Q: What does ML-DFT-r2SCAN give for an isolated Pd impurity in Rh?
A: The enthalpy of dissolution of the solute from its elemental form is 0.3 eV.

Q: What does ML-r2SCAN+rVV10 with HSE06 band edges give for SiC(112̄0) (4H type) with a V(110) overlayer?
A: The n-type Schottky barrier height is 1.3 eV.